ScCeCd₂As₂O₂ (#99) by ML-r2SCAN => m_e* 2.08 m_0
Y₃BiOF₁₀ (#57), calculated at 300 K by ML-r2SCAN => isotope-pure lattice thermal conductivity (LTC) 1.98 W/(m·K)
Al₄C₂SeS (#82), phosphorus-for-aluminum substitution (P(Al)) by ML-r2SCAN with HSE06 band edges (remark: further charges may be stable) => (0/+) defect level above the top of the valence band 1.86 eV
Ra₃SnSi₂O₈ (#182) by ML-HSE06 => predicted bandgap 3.95 eV